Estimated by a model fitted to DFT

Q: What does estimated r²SCAN+rVV10 give for P4/mmm NbRu (101) on I4/mmm KrF<sub>2</sub> (112) (remark: this method failed a lab check: work of separation)?
A: The work of separation is 6 J/m².